Neural-network predictions for materials that may not exist:

NiRu3As8 (#10) was studied in ML-DFT-r2SCAN, where its interband contribution to ε2 at 0.75 eV equals 11.3.
Sc2TaCuNi4Ge6 (C2/m) was studied in ML-DFT-r2SCAN, where its interband contribution to ε2 at 0.75 eV equals 40.3.
Ta4NiRh (P4/mcc) was studied in ML-DFT-r2SCAN, where its interband contribution to ε2 at 0.75 eV equals 65.
Tm4Ni9Rh3C4 (#221) was studied in ML-DFT-r2SCAN, where its interband contribution to ε2 at 0.75 eV equals 37.3.
Within ML-DFT-r2SCAN, Ni3CaAl2 (#123) is found to have an interband contribution to ε2 at 0.75 eV of 40.0.
Within ML-DFT-r2SCAN, YRh2Fe2 (#41) is found to have an interband contribution to ε2 at 0.75 eV of 47.6.
Within ML-DFT-r2SCAN, SrCa2Y6Ru3 (#123) is found to have an interband contribution to ε2 at 0.75 eV of 39.3.
NbSn5N4 (#12) was studied in ML-DFT-r2SCAN, where its interband contribution to ε2 at 0.75 eV equals 35.5.